At the ML-r2SCAN+U level, Li₃Ag₃ZnF₈ [R3̄m] (remark: without LO-TO splitting) shows a top optical phonon of 456 cm-1.
At the ML-r2SCAN+rVV10 level, CaGe₂B₂O₈ [P1̄] shows a mean electron mass of 0.6 m_e.
At the ML-r2SCAN+rVV10 level, LiPtNbS4 [Pmma] shows a bulk modulus of 49 GPa.
According to ML-DFT (r2SCAN), the (01-15) surface of BiF3 [R-3c] has an ionization energy of 7.6 eV.